Task: estimate the ML-r²SCAN result for amorphous Si57B43 oxynitride with 22% N (remark: a learned potential made the glass).
Answer: static dielectric constant 4.24

Q: What does ML-r²SCAN give for amorphous Ge37Si19Se44 (remark: a learned potential made the glass)?
A: The static dielectric constant is 14.1.

Task: estimate the ML-r²SCAN result for (SrO)0.726(Ta2O5)0.21(Y2O3)0.064 glass (remark: a learned potential made the glass).
Answer: static dielectric constant 14.3

Task: estimate the ML-r²SCAN result for S40Ge30As30 glass (remark: a learned potential made the glass).
Answer: static dielectric constant 12.1